Machine-learning estimates, not calculations

| Crystal | Method | Remark | Ideal work of separation (W_sep) [J m⁻²] |
|---|---|---|---|
| Mo5Ge3(100) (I4/mcm) on a HoTe(100) (Fm-3m) substrate | ML-r2SCAN+rVV10 | - | 1.78 |
| PdCoO2(01-12) (R-3m) on an Ag2GeS3(110) (Cmc2_1) substrate | ML-r2SCAN+rVV10 | this method failed a lab check: work of separation | 1.12 |